Crystal, Symmetry, System, Method, Remark, Result
WO3(001)/Ta(110) interface, -, -, ML-r²SCAN+rVV10, this method failed a lab check, interface separation energy 2.81 J/m^2
ordered Hf0.75Ti0.25, P6_3mc, -, ML-r²SCAN, -, bare plasma frequency ω_pl 3.11 eV
Dy3NbO7(011) surface, C222_1, -, ML-r²SCAN, 4f levels left out, ionization potential 6.40 eV
magnesium difluoride, Imma, -, ML-r²SCAN, without LO-TO splitting, highest phonon wavenumber at q = 0 (without LO–TO splitting) 560 cm^-1
K2FI2O6Cl, Pm, -, ML-r²SCAN, -, shear modulus μ 12.6 GPa
ZnAl2GeN4, I-42m, C on N's site, ML-r²SCAN with HSE06 band edges, further charges may be stable, charge-state transition level (+/0) referenced to the VBM 0.53 eV
"amorphous SiO2/HfO2 with a mixed-oxide dipole layer (75% Tc, 25% Th)", -, -, ML-r²SCAN, a learned potential made the glass; this method failed a lab check; the HfO2 is largely crystalline, change in threshold voltage -0.233 V
Cr3In10PtO20, P2_12_12, -, ML-r²SCAN+U, without LO-TO splitting, highest phonon wavenumber at q = 0 (without LO–TO splitting) 710 cm^-1
β-AlGaO3/β-Al0.5In0.25Ga1.25O3 on a (001) β-In0.25Ga1.75O3 substrate, -, -, an ML model of a dielectric-dependent hybrid + SOC, this method failed a lab check, valence-band offset (β-AlGaO3 minus β-Al0.5In0.25Ga1.25O3) -0.14 eV
Nb2MnB2(107) surface, Immm, -, ML-r²SCAN, -, E_vac − E_F 4.20 eV
LiNb3Cl8(001) surface, Cmce, from the bulk band edges, ML-HSE, -, ionization potential 5.59 eV
NaV2BiH2RuO8, P3, -, ML-r²SCAN+rVV10, -, estimated E_g 0.67 eV
LaAg2YO2S2, Cmc2_1, -, ML-r²SCAN, -, ε_s 21.4
Ag2TaNbO6, R3, -, ML-r²SCAN, -, shear modulus μ 35.4 GPa
GeTe15O32, Cm, -, ML-r²SCAN, -, ε_elec from r2SCAN 4.75
Ga0.5625In0.4375Sb/Ga0.5Al0.5Sb on a (001) GaSb substrate, -, -, ML-HSE06 + SOC, this method failed a lab check, valence-band offset (In0.4375Ga0.5625Sb minus Al0.5Ga0.5Sb) 0.36 eV
interface between Hf2Ga3 and InGaP2(110), -, -, ML-r²SCAN, -, interfacial energy 0.63 J/m^2
monolayer GeSe on ZrC(100), -, -, ML-r²SCAN+rVV10 with HSE06 band edges, this method failed a lab check, φ_Bn 1.08 eV
"melt-quenched amorphous Se-As-Ga (32 at.% As and 6 at.% Ga, balance Se)", -, -, an ML model of a learned potential, -, volumetric mass density 4.32 g cm⁻³
interface between VNi3 and CdTe(001), -, -, ML-r²SCAN, -, interfacial energy 1.16 J/m^2
amorphous Tb0.7La0.3O0.91N0.39 on 4H-SiC, -, -, ML-r²SCAN with hybrid band edges, a learned potential made the glass; this method failed a lab check; 4f levels left out, electron barrier height -0.36 eV
amorphous Hf47Al44Si9 oxide, -, -, ML-r²SCAN+rVV10, a learned potential made the glass, volumetric mass density 6.50 g cm⁻³
TlGeS2(001) surface, Pnma, -, ML-r²SCAN+rVV10, -, ionization potential 5.29 eV
"Ir(100)/Fe2MnGa(100) (Fm-3m) interface, fit 2", -, -, ML-r²SCAN+rVV10, this method failed a lab check, work of separation per unit area 6.15 J/m^2